Surrogate-model predictions

- film of cubic RhSi(110) on cubic ScNi2(110): surrogate r²SCAN+rVV10 work per unit area to separate the interface into two free surfaces 4.63 J/m2
- P-62m Yb3Si5(10-11) on I4/mmm Ba2ZrS4(001): surrogate r²SCAN+rVV10 (remark: this method failed a lab check: work of separation) work per unit area to separate the interface into two free surfaces 0.84 J/m2
- film of hexagonal TaSi2(10-11) on hexagonal SrPd5(10-10): surrogate r²SCAN+rVV10 work per unit area to separate the interface into two free surfaces 4.18 J/m2
- Zn(0001)–Ta3N5(011) (pseudobrookite type) interface: surrogate r²SCAN+rVV10 (remark: this method failed its lab check) reversible work per unit area to separate the interface into two free surfaces 0.96 J/m2
- film of orthorhombic CrB(010) on tetragonal AgGaTe2(101): surrogate r²SCAN+rVV10 (remark: this method failed a lab check: work of separation) work per unit area to separate the interface into two free surfaces 2.38 J/m2
- film of tetragonal CoSn2(110) on trigonal Ti3O(10-10): surrogate r²SCAN+rVV10 work per unit area to separate the interface into two free surfaces 3.19 J/m2
- film of cubic TiRe(110) on rhombohedral KErTe2(10-14): surrogate r²SCAN+rVV10 (remark: this method failed a lab check: work of separation) work per unit area to separate the interface into two free surfaces 1.69 J/m2
- I4/mmm RbAgO(101) on C2/c BiO2(100): surrogate r²SCAN+rVV10 work per unit area to separate the interface into two free surfaces 0.86 J/m2
- Mo(110)–V2O5(001) (shcherbinaite type) interface: surrogate r²SCAN+rVV10 (remark: this method failed a lab check: a work of adhesion's change between two substrates) reversible work per unit area to separate the interface into two free surfaces 2.48 J/m2
- Pd(001)–Ti-terminated Ti5Si3(10−11) (Mn5Si3 type) interface: surrogate r²SCAN+rVV10 (remark: this method has passed no lab check, and failed one on pairs that react) reversible work per unit area to separate the interface into two free surfaces 4.96 J/m2
- film of cubic PdGa(111) on tetragonal Ti2N(110): surrogate r²SCAN+rVV10 work per unit area to separate the interface into two free surfaces 4.23 J/m2
- P6222 NbSi2(0001) on R-3m Ba3As2O8(0001): surrogate r²SCAN+rVV10 (remark: this method failed a lab check: work of separation) work per unit area to separate the interface into two free surfaces 0.62 J/m2
- film of orthorhombic HfSi2(021) on cubic ThN(100): surrogate r²SCAN+rVV10 work per unit area to separate the interface into two free surfaces 2.04 J/m2
- film of hexagonal Ti(0001) on cubic YZn(110): surrogate r²SCAN+rVV10 work per unit area to separate the interface into two free surfaces 3.06 J/m2
- film of hexagonal Ti2GaN(10-10) on cubic Li(110): surrogate r²SCAN+rVV10 work per unit area to separate the interface into two free surfaces 1.41 J/m2
- I4/mmm MoSi2(001) on I4/m Nb4N5(001): surrogate r²SCAN+rVV10 work per unit area to separate the interface into two free surfaces 3.31 J/m2
- film of tetragonal CuAl2(211) on orthorhombic RuAl2(111): surrogate r²SCAN+rVV10 (remark: this method failed a lab check: work of separation) work per unit area to separate the interface into two free surfaces 2.65 J/m2
- film of tetragonal TiH2(101) on tetragonal La2O2Te(103): surrogate r²SCAN+rVV10 (remark: this method failed a lab check: work of separation) work per unit area to separate the interface into two free surfaces 0.93 J/m2
- film of cubic Cs(110) on orthorhombic Si2N2O(110): surrogate r²SCAN+rVV10 (remark: this method failed a lab check: work of separation) work per unit area to separate the interface into two free surfaces 1.15 J/m2
- film of hexagonal Hf2S(0001) on monoclinic ScAl3N4(010) [wurtzite (11-20)]: surrogate r²SCAN+rVV10 (remark: this method failed a lab check: work of separation) work per unit area to separate the interface into two free surfaces 2.78 J/m2
- Ce(111) on Sr-ended SrHfO3(010) (orthorhombic perovskite structure): surrogate r²SCAN+rVV10 (remark: this method failed a lab check: a work of adhesion's change between two substrates) reversible work per unit area to separate the interface into two free surfaces 1.32 J/m2
- film of cubic Fe(111) on cubic Th(100): surrogate r²SCAN+rVV10 work per unit area to separate the interface into two free surfaces 4.14 J/m2
- film of cubic NdTe(100) on orthorhombic CaSc2O4(001): surrogate r²SCAN+rVV10 (remark: this method failed a lab check: work of separation) work per unit area to separate the interface into two free surfaces 0.96 J/m2
- Pnma Ni2Si(001) on Cmcm HfGe2(001): surrogate r²SCAN+rVV10 work per unit area to separate the interface into two free surfaces 3.27 J/m2